Estimates, from a fitted model

# ML-estimated bandgap [electronvolts]; ML-estimated formation enthalpy [eV/atom]; ML-estimated temperature of fusion [K]; ML-estimated Young modulus [GPa]
GdLiS2 = 3.4 -2.07 1754 73
AlGeSe3 = 2.2 -0.69 1024 49.5
Rb5Sn0.05Ge0.95As3 = 0.9 -0.52 924 20.5
Zn2Nb2Mn3Sr2O15 = 2.0 -2.50 1641 165
LuWO4Br0.1Cl0.9 = 4.0 -2.72 1608 71
In0.9Nd0.1AgS2 = 2.0 -0.59 1214 44.0
ZnS0.1Se0.9 = 2.7 -0.88 1693 77
PbTe0.99Si0.01 = 0.32 -0.35 1174 59
SrNaP = 1.7 -0.97 1452 69
SnNaPS5 = 2.5 -0.66 862 31.7
Mg0.59Zn0.41O = 5.3 -2.58 2145 247
DyCoBi6Pd3O15 = 1.7 -1.41 1258 84
AlGeZnN3 = 3.8 -0.82 1898 272
Pb0.22Mn2.78O4 = 1.7 -1.96 1625 154
In4CdP4Se (R3m) = 1.3 -0.42 1304 76
Y3BiO6 = 3.3 -3.19 2043 149
Ca2.8Mn0.2Al2O12H12 = 5.0 -1.95 877 80
Ge0.2Sn0.8Se2 (P-3m1) = 1.4 -0.40 885 37.3
In0.2Ga0.6As0.4P0.8 = 1.4 -0.36 1117 97
Gd0.6La0.4CrO3 = 3.0 -3.17 2602 246
MnHf2SrO6 = 3.4 -3.38 2236 206
Ta0.25Nb0.75Cu3Se4 (P-43m) = 2.2 -0.57 1332 55
NdOI = 4.5 -2.98 1691 56
Ti2EuO5 (Pbam) = 1.5 -3.42 1878 188